Estimated by a model fitted to DFT

Calculations on a nearest-neighbor pair of zirconium replacing an aluminum atom and phosphorus substituting for nitrogen in wurtzite AlN with ML-estimated HSE06 yield a binding energy with the Fermi level at the valence band's top of -0.82 eV.

With ML-r2SCAN, we obtain for Mn migration by the interstitial mechanism in ZnSe [F-43m] (zinc-blende, charge +1) a migration barrier of 0.5 eV.

With ML-HSE06, we obtain for a single Ga atom replacing In next to Ga at a site normally held by In in zinc-blende InP a charge-conserving binding energy for Ga_In(0) + Ga_In(0) → Ga_In–Ga_In(0) of -0.06 eV.

Calculations on the Al_Ga substitutional defect with Y at a site normally held by Ga as its nearest neighbour in wurtzite GaN [P63mc] with ML-predicted HSE06 yield a pair binding energy (Al_Ga(0) + Y_Ga(0) → Al_Ga–Y_Ga(0)) of 0.03 eV.

With surrogate HSE06, we obtain for Mg on Ga's site next to interstitial O in crystalline InGaZnO4, with Ga and Zn ordered in rows a binding energy (positive if they attract) (between neutral defects) of 1.21 eV.

Calculations on substitutional Hf on the Ti site directly beside Fe at a site normally held by Ti in anatase (TiO2) with ML-HSE06 (remark: shallow levels aren't counted) yield a transition level for -1/-2 relative to the VBM of 3.51 eV.

With estimated HSE06, we obtain for the nearest-neighbour pair of Ta on the Hf sublattice and one Ni atom in an interstitial position in polar orthorhombic HfO2 a binding energy (positive if they attract) (Fermi level at mid-gap) of 0.14 eV.

With surrogate DFT-HSE06, we obtain for a complex of vanadium in an interstitial position and Cr in an interstitial position in Si$_{2}$N$_{2}$O (disilicon dinitride oxide) [Cmc2$_{1}$] a binding energy (positive if they attract) (Cr_i(+2) + vanadium_i(+2) → Cr_i–vanadium_i(+4)) of -1.69 eV.

With ML-predicted r2SCAN, we obtain for Be in interstitial configuration in charge state +2 in Sc2O3 (bixbyite) a migration enthalpy of 1.75 eV.

With estimated HSE06, we obtain for Ca substituting for B next to interstitial Cl in bulk hexagonal BN a binding energy for all-neutral constituents of 4.04 eV.

With ML-estimated HSE06, we obtain for the As_W-Br_Se complex in 2H-WSe2 a binding energy (positive if they attract) (between neutral defects) of 1.76 eV.

With ML-HSE06, we obtain for a F_i interstitial beside phosphorus on the oxygen site in low quartz (SiO2) (remark: shallow levels aren't counted) a CBM-referenced depth of ε(-1/-2) of 2.43 eV.